A fitted model's guesses for possibly hypothetical materials (not first-principles results):

Si₂₂.₂Al₁₇.₅O₃₉.₈N₂₀.₅ glass by an ML model of a learned potential -> density ρ 2.77 g cm⁻³
gallium-germanium-arsenic-selenium glass (15 at.% Ga, 4 at.% Ge, 12 at.% As and 69 at.% Se) by an ML model of a learned potential -> density ρ 4.35 g cm⁻³